The ML-estimated formation enthalpy of Cd3Th5Si2O17 is -3.29 eV per atom.

RT ML-estimated heat of formation of Th4Sn3: -0.60 eV/atom